Surrogate-model predictions

Crystal & System & Theory & Remark & Result \\
\hline
quartz-type GeO2 & 1NN complex of the C_O substitutional defect with substitutional Al on the Ge site & ML-predicted HSE06 & shallow levels aren't counted & thermodynamic charge transition level (+3/+2) from the valence band 1.36 eV \\
tetragonal SrTiO3 & interstitial K beside B substituting for Sr & ML-HSE06 & shallow levels aren't counted & thermodynamic charge transition level (+2/0) from the valence band 3.12 eV \\